# Predictions of a model fitted to DFT for known or invented materials

ML-DFT (r2SCAN) run on Rh6CuGa5 [Cmmm] finished: solar absorptance at zero transmittance = 46 %